Machine-learning estimates, not calculations

## diamond cubic Si [Fd-3m], Pd on Si's site next to Sb on Si's site
ML-estimated HSE06 results
binding energy (positive if they attract) (between neutral defects): 0.85 eV

## 4H-SiC, pair made of vanadium at the silicon position and the copper interstitial
ML-estimated HSE06 results
binding energy (positive if they attract) (between neutral defects): 2.05 eV

## zincblende GaAs, Si_{Ga}-Co_{i} associate
ML-predicted HSE06 results
binding energy (positive if they attract) (Si_Ga(+1) + Co_i(+1) → Si_Ga–Co_i(+2)): -0.37 eV

## wurtzite AlN, C_{i}-H_{i} associate
estimated HSE06 results
binding energy (positive if they attract) (Fermi level at mid-gap): 1.79 eV

## β-Ga2O3, Ca_{Ga}-Sc_{Ga} associate
estimated HSE06 results
binding energy (positive if they attract) (between neutral defects): 0.1 eV

## HfZrO4 [Pc], Cd on Zr's site next to W on Hf's site, an ordered alloy
estimated HSE06 results
binding energy (positive if they attract) (Cd_Zr(-2) + W_Hf(-3) → Cd_Zr–W_Hf(-5)): -0.54 eV

## cubic AlAs, Hf_{Al}-Si_{Al} associate
surrogate HSE06 results
binding energy (positive if they attract) (Fermi level at the conduction band's bottom): 0.22 eV

## ferroelectric orthorhombic HfO2, Fe_{Hf}-Na_{i} associate
ML-predicted HSE06 results
remark: shallow levels aren't counted
transition level above valence band (+2/+1): 0.64 eV

## monoclinic ZrO2 [P2_1/c], tungsten hopping between interstitial positions, charge state +4
ML-predicted HSE06 results
migration barrier: 2.44 eV

## orthorhombic YF3 [Pnma], germanium hopping between interstitial positions, charge state 0
ML-estimated r²SCAN results
migration barrier: 0.69 eV

## sphalerite (ZnS), Al_{Zn}-Li_{i} associate
surrogate HSE06 results
binding energy (positive if they attract) (Fermi level at mid-gap): -0.44 eV

## zinc-blende CdTe [F-43m], Ga on Cd's site next to Si on Cd's site
estimated HSE06 results
binding energy (positive if they attract) (Fermi level at the valence band's top): -0.39 eV

## cuprite Cu2O, Ga_{O}-Na_{i} associate
ML-predicted HSE06 results
binding energy (positive if they attract) (between neutral defects): 2.77 eV

## zircon-type HfSiO4, Be_{Hf}-Na_{Hf} associate
ML-predicted HSE06 results
remark: shallow levels aren't counted
transition level above valence band (-1/-2): 1.57 eV

## cubic Y2O3 [Ia-3], Li on Y's site next to Lu on Y's site
surrogate HSE06 results
remark: shallow levels aren't counted
transition level above valence band (+2/+1): 0.37 eV

## rutile GeO2 [P42/mnm], Nb on Ge's site next to interstitial Fe
ML-predicted HSE06 results
binding energy (positive if they attract) (between neutral defects): 0.37 eV

## rutile (TiO2), Sn_{Ti}-Fe_{i} associate
ML-predicted HSE06 results
remark: shallow levels aren't counted
transition level below conduction band (+2/+1): 1.43 eV

## alpha-quartz SiO2 [P3_221], As_{Si}-B_{Si} associate
surrogate HSE06 results
binding energy (positive if they attract) (As_Si(+1) + B_Si(-1) → As_Si–B_Si(0)): 1.44 eV

## corundum Al2O3 [R-3c], antimony hopping between interstitial positions, charge state 0
ML-estimated r²SCAN results
migration barrier: 1.81 eV

## garnet Y3Al5O12 [Ia-3d], hafnium hopping between interstitial positions, charge state +2
ML-estimated HSE06 results
migration barrier: 1.4 eV

## zincblende SiGe, C_{Si}-Zn_{Ge} associate, alloy with ordered site occupancy
estimated HSE06 results
binding energy (positive if they attract) (between neutral defects): 0.3 eV

## CuAu-I ordered InGaAs2, Nb_{In}-W_{Ga} associate, alloy with ordered site occupancy
ML-HSE06 results
binding energy (positive if they attract) (Fermi level at the conduction band's bottom): 0.16 eV

## MgO [Fm-3m], Se_{O}-Te_{O} associate
ML-predicted HSE06 results
remark: shallow levels aren't counted
transition level above valence band (+2/+1): 1.74 eV

## A-La2O3, Zr_{La}-Mn_{i} associate
ML-predicted HSE06 results
remark: shallow levels aren't counted
transition level above valence band (+4/+3): 2.1 eV